Calculated results with some random noise added

[approximate HSE06] monoclinic hafnium oxide [P21/c, #14], complex of barium at the hafnium position and an oxygen vacancy defect (Ba(Hf)–Vac(O)): E_bind for Ba(Hf)′′ + Vac(O)′ ⇌ (Ba(Hf)–Vac(O))′′′ (isolated defects minus complex) = 0.45 eV